Estimates, from a fitted model

For each compound: ML-estimated total thermal conductivity [W/(m K)]; ML-estimated volume per atom [Å³]; ML-estimated incompressibility [gigapascals]
CuGeSeCl2: 1.31 23.4 27.3
Li2Zn3SiAs4: 3.33 19.13 58
AlScSi2O7 [C2]: 7.1 10.93 178
Ag3As0.6V0.4S4: 0.380 21.7 45.5
Li4Zr2Ge3O12: 3.79 11.58 102
TiGe3C2N2O9 [Pc]: 3.29 14.94 43.1
Hf0.0776Zr0.8924Se2: 4.75 25.1 36.1
YbMg2As2: 3.57 23.1 55